{"compound": "glassy Si0.8La0.12Ti0.08O1.41N0.35", "method": "ML-r²SCAN", "remark": "a learned potential made the glass", "predicted bandgap energy with band tails included [eV]": 2.5}
{"compound": "AuBr7", "space_group": "P-1", "method": "ML-r²SCAN+rVV10", "hole mass [m₀]": 2.2}
{"compound": "FeTe", "space_group": "P63/mmc", "method": "ML-r²SCAN+rVV10", "Drude plasma frequency [eV]": 2.4}
{"compound": "Ta32C3", "space_group": "P2/m", "method": "ML-r²SCAN", "predicted energy gap [eV]": 0.0}